# Neural-network predictions for materials that may not exist (not first-principles results)

[ML-DFT-r2SCAN] Sr3RhIn3Ga2 [P-62m]: interband ε2 at 1.5 eV = 23.6
[ML-DFT-r2SCAN] CsNa3La3NdS4 [P3m1]: unscreened plasma energy (minimum over polarisation directions) = 0.79 eV
[ML-r2SCAN + SOC] K2Al5Ag3Te10 [Pm]: conduction-band spin-splitting coefficient α = 0.1724 eV Å
[ML-DFT-r2SCAN] Ce3FeAlS7 [P63], at 300 K: 4ph percentage of the scattering rate of heat-carrying modes = 9.9
[ML-r2SCAN+rVV10 shifted to the HSE06 gap] C13H16ClNOS [P-1]: long-wavelength Δn = 0.262
[ML-r2SCAN0] Ba24Hf5MoO36 [P-3]: maximum on-site magnetic moment = 1.16 Bohr magnetons
[ML-DFT-r2SCAN] Ba2Sr4Ge2Ir3O9 [P4/mmm]: ρλ product along the best axis = 25.2 ×10⁻¹⁶ Ω m²
[ML-DFT-r2SCAN] Y2CoPdSi4 [Amm2]: reflectance at a wavelength of 650 nm = 46.8 %
[ML-r2SCAN with HSE06 band edges] ordered Mg0.25Hg0.75Te [P-43m], Hg-on-Te antisite defect, at the chemical potential limit most favorable to the defect (remark: further charges may be stable): defect formation energy of the -1 charge state for EF at the valence band edge = 2.46 eV
[ML-r2SCAN shifted to the HSE06 gap] K2Y2O(BO3)2 [P21/c]: long-wavelength refractive index = 1.72
[ML-DFT-r2SCAN] Sc7MnNi3SnRu [Pmmm]: interband ε2 at 5 eV = 9.3
[ML-DFT-r2SCAN] Ba3Mg7Pt4 [C2/m]: imaginary part of the dielectric function at 633 nm = 13.8
[ML-DFT-r2SCAN] NaSnAsS4 [Imma]: elastic stiffness C66 = 13.8 GPa
[ML-DFT-r2SCAN] lithium phosphate monobasic [Pna21]: phonon free energy at 600 K = 70 meV per atom
[ML-DFT-r2SCAN] Cs3In2F9 [P-3m1]: energy distance from the lowest conduction band to the next = 1.83 eV
[ML-r2SCAN+U and HSE06] MnSnGeO6 [Cc]: maximum g33 over all directions = 6 mV m/N